Surrogate-model predictions

[surrogate r²SCAN+rVV10] tetragonal Ta2Se(001) on hexagonal TaS2(0001): work of separation W_sep = 0.48 J/m²
[surrogate r²SCAN+rVV10] Immm V3B4(110) on P-3m1 Zr5Te6(11-20): work of separation W_sep = 2.53 J/m²
[surrogate r²SCAN+rVV10] Fm-3m AgCl(110) on Cmc21 Bi2GeO5(100): work of separation W_sep = 0.86 J/m²
[surrogate r²SCAN+rVV10] hexagonal Mo2GaC(0001) on hexagonal YGa2(0001): work of separation W_sep = 3.73 J/m²
[surrogate r²SCAN+rVV10] P4/mmm TiAl(101) on R-3 BiI3(0001) (remark: this method failed a lab check: work of separation): work of separation W_sep = 0.9 J/m²
[surrogate r²SCAN+rVV10] cubic Rb2Te(110) on orthorhombic SrSnO3(001): work of separation W_sep = 0.82 J/m²
[surrogate r²SCAN+rVV10] tetragonal CuAl2(110) on β-BeO2H2(101) (remark: this method failed a lab check: work of separation): work of separation W_sep = 0.96 J/m²
[surrogate r²SCAN+rVV10] R-3m Bi(01-12) on I41/amd Sn(110): work of separation W_sep = 0.84 J/m²